Crystal & Symmetry & Theory & ΔH$_f$ [eV per atom] \\
\hline
Ca$_9$SmZr$_{12}$CoBiO$_{38}$ & I4/m & ML-r2SCAN & -3.4 \\
MgZr$_4$Te$_8$ & C2/m & ML-r2SCAN+rVV10 & -1.0 \\
CaMgB4S4 & I41/amd & ML-r2SCAN+rVV10 & -0.9 \\
MgSrCa$_2$O$_4$ & I$\bar{4}$2m & ML-r2SCAN & -2.9 \\
In$_2$WN$_4$ & I$\bar{4}$2d & ML-r2SCAN+rVV10 & -0.2 \\
La2RhBi4 & P-4m2 & ML-r2SCAN+rVV10 & -0.8 \\
Sr$_3$Si$_{11}$Ni$_3$W$_2$ & Cmcm & ML-r2SCAN & -0.3 \\
SrYPt$_2$P$_2$ & P$\bar{3}$m1 & ML-r2SCAN & -1.4 \\
Mn2Ni5Ir4Rh22 & I212121 & ML-r2SCAN & 0.0 \\
ZnSc(CN2)N & P-421m & ML-HSE06+D3 & -0.8 \\
MnNi$_6$Ir & P$\bar{6}$ & ML-r2SCAN & -0.1 \\
ScTi2InC & P4/mmm & ML-r2SCAN & -0.6 \\
Mn$_5$Rh$_3$ & C2/m & ML-r2SCAN & -0.4 \\
CaLa$_2$PdNi$_5$In$_3$ & I$\bar{4}$m2 & ML-r2SCAN & -0.4 \\
Ni$_2$RhO$_4$ & Fd$\bar{3}$m & ML-r2SCAN & -1.0 \\
thorium(IV) nitride & I$\bar{4}$3d & ML-r2SCAN & -1.8 \\